Estimated by a model fitted to DFT

Crystal & Method & Remark & Result \\
\hline
Pm-3m BaSnO3(100) on P3121 BaZnO2(01-12) & ML-predicted r2SCAN+rVV10 & - & interface separation energy 2 J m-2 \\
rhombohedral thallium bismuth sulfide (01-12) covered by cubic cobalt aluminide (100) & ML-predicted r2SCAN+rVV10 & this method failed a lab check: work of separation & interface separation energy 3 J m-2 \\
P63/mmc Cd(0001) on P-1 Mg2V2O7(001) & ML-predicted r2SCAN+rVV10 & this method failed a lab check: work of separation & interface separation energy 0.5 J m-2 \\
rhombohedral cesium dichloroiodide (12-32) covered by orthorhombic Hf3AlN(001) & ML-predicted r2SCAN+rVV10 & this method failed a lab check: work of separation & interface separation energy 2.7 J m-2 \\
Pm-3m LaZn(110) on Fm-3m Cu(100) & ML-predicted r2SCAN+rVV10 & - & interface separation energy 2.6 J m-2 \\
tetragonal zinc silicon arsenide (110) covered by NiAs-type rhodium monotelluride (10-11) & ML-predicted r2SCAN+rVV10 & this method failed a lab check: work of separation & interface separation energy 1.6 J m-2 \\
orthorhombic Ti3B4(001) covered by monoclinic tantalum ditelluride (20-1) & ML-predicted r2SCAN+rVV10 & - & interface separation energy 1.7 J m-2 \\
Pm-3m HfRu(110) on C2/c V2Se9(110) & ML-predicted r2SCAN+rVV10 & this method failed a lab check: work of separation & interface separation energy 2.6 J m-2 \\
P-3m1 Zr5Te6(10-10) on Fm-3m Rh(111) & ML-predicted r2SCAN+rVV10 & - & interface separation energy 3 J m-2 \\
hexagonal yttrium diboride (10-11) covered by hexagonal dihafnium sulfide (10-12) & ML-predicted r2SCAN+rVV10 & - & interface separation energy 2.7 J m-2 \\
orthorhombic ditungsten carbide (111) covered by tetragonal MnGa(001) & ML-predicted r2SCAN+rVV10 & - & interface separation energy 4.3 J m-2 \\
monoclinic tantalum ditelluride (20-1) covered by bcc tantalum(110) & ML-predicted r2SCAN+rVV10 & - & interface separation energy 1.9 J m-2 \\
P63/mmc Pt2B(0001) on Cmcm LaRh(111) & ML-predicted r2SCAN+rVV10 & - & interface separation energy 3.2 J m-2 \\
Im-3m Li(100) on Pnma CaH2(100) & ML-predicted r2SCAN+rVV10 & this method failed a lab check: work of separation & interface separation energy 0.8 J m-2 \\
rhombohedral LiPb(01-12) covered by cubic lanthanum monosulfide (100) & ML-predicted r2SCAN+rVV10 & - & interface separation energy 0.8 J m-2 \\
Fm-3m Ag(111) on Fd-3m Si(100) & ML-predicted r2SCAN+rVV10 & this method failed a lab check: work of separation & interface separation energy 2 J m-2 \\
tetragonal Nb5Ge3(110) covered by cubic lanthanum(100) & ML-predicted r2SCAN+rVV10 & - & interface separation energy 2.8 J m-2 \\
tetragonal AlGaAs2(001) [zincblende (100)] covered by cubic barium zirconate (100) & ML-predicted r2SCAN+rVV10 & - & interface separation energy 1.3 J m-2 \\
hexagonal NbAu2(11-20) covered by tetragonal ditantalum boride (001) & ML-predicted r2SCAN+rVV10 & - & interface separation energy 4.5 J m-2 \\
rhombohedral barium hexafluorosilicate (10-10) covered by pyrochlore bismuth iridate (100) & ML-predicted r2SCAN+rVV10 & this method failed a lab check: work of separation & interface separation energy 0.4 J m-2 \\
vanadium nitride (110) (rock salt type) covered by osmium(0001) & ML-predicted r2SCAN+rVV10 & this method has passed no lab check, and failed one on pairs that react & work of interfacial separation per unit area 3.9 J m-2 \\
Fm-3m Rh(100) on P6/mmm LaZn5(0001) & ML-predicted r2SCAN+rVV10 & - & interface separation energy 4.4 J m-2 \\
Fm-3m Pb(100) on Fm-3m NdN(100) & ML-predicted r2SCAN+rVV10 & this method failed a lab check: work of separation & interface separation energy 1 J m-2 \\
Pm-3m LaCd(111) on P-3m1 MgBr2(0001) & ML-predicted r2SCAN+rVV10 & this method failed a lab check: work of separation & interface separation energy 0.4 J m-2 \\